Output of a DFT surrogate for real and hypothetical materials.

At the ML-r2SCAN+rVV10 with HSE06 band edges level, the niobium digermanide (10-10)/yttrium fluoride (010) interface (remark: this method failed a lab check) shows an electron barrier of 2.98 eV.
At the ML-r2SCAN+rVV10 with HSE06 band edges level, the pentatungsten trisilicide (110)/barium orthoplumbate (001) interface (remark: this method failed a lab check) shows an electron barrier of -0.29 eV.
At the ML-r2SCAN+rVV10 with HSE06 band edges level, P-62m Pd2Si(11-21) on R-3m Bi2Te3(0001) (remark: this method failed a lab check) shows an electron barrier of -0.71 eV.
At the ML-r2SCAN+rVV10 with HSE06 band edges level, the tetrairon nitride (100)/lanthanum copper oxyselenide (100) interface, fit 4 (remark: this method failed a lab check) shows an electron barrier of 1.30 eV.